Estimates, from a fitted model

The ML-estimated band gap E_g shown by CuAuSe$_{3.8}$S$_{0.2}$ is 0.19 eV.